Mn (I-43m), tin dissolved at low concentration; ML-DFT-r2SCAN; heat of solution from its element: -0.26 eV
TiSi glass (atomic ratio Ti:Si = 90:10); ML-r²SCAN+rVV10 (remark: a learned potential made the glass); formation energy: -0.09 eV/atom
BeNb on amorphous ZrO2; ML-DFT-r2SCAN (remark: a learned potential made the glass); unrelaxed work of separation: 3.36 J/m²
amorphous Mg–Zr–N (44 at.% Mg, 41 at.% Zr and 15 at.% N, 2.443 g/cm3); ML-r²SCAN+rVV10 (remark: a learned potential made the glass); Young's modulus: 85 GPa
Mo3Ge on AlGaN2(10-10); ML-r²SCAN with HSE06 band edges (remark: this method failed a lab check); electron barrier: 1.79 eV
V4CoAuC2 (P-6m2); ML-DFT-PBEsol; bulk modulus: 237 GPa
BaAcCrO₄(110) slab (I4mm); ML-RPBE; adsorption energy of O by RPBE: 0.22 eV
amorphous SiN (atomic ratio Si:N = 76:24, 2.255 g/cm3); ML-DFT-r2SCAN (remark: a learned potential made the glass); static dielectric constant: 14.1